Neural-network predictions.

ML-DFT-r2SCAN run on amorphous W0.68Ir0.22Pt0.1 (remark: a learned potential made the glass) finished: dens. = 16.6 g cm⁻³
ML-DFT-r2SCAN run on amorphous Fe0.81B0.15P0.04 (remark: a learned potential made the glass) finished: dens. = 7.3 g cm⁻³
ML-r²SCAN+rVV10 run on amorphous zirconium oxynitride (N/(N+O) = 0.89) (remark: a learned potential made the glass) finished: dens. = 5.6 g cm⁻³
ML-r²SCAN+rVV10 run on amorphous Se0.54Mo0.24S0.22 (remark: a learned potential made the glass) finished: dens. = 4.5 g cm⁻³
ML-r²SCAN+rVV10 run on amorphous Ti76P24 oxide (remark: a learned potential made the glass) finished: dens. = 3.4 g cm⁻³
ML-r²SCAN+rVV10 run on amorphous Sb34Ge66 (remark: a learned potential made the glass) finished: dens. = 5.7 g cm⁻³
ML-r²SCAN+rVV10 run on amorphous Pb0.51P0.4La0.09O1.65 (remark: a learned potential made the glass) finished: dens. = 6.3 g cm⁻³
ML-r²SCAN+rVV10 run on amorphous Te0.43Sb0.31Ga0.26 (remark: a learned potential made the glass) finished: dens. = 5.7 g cm⁻³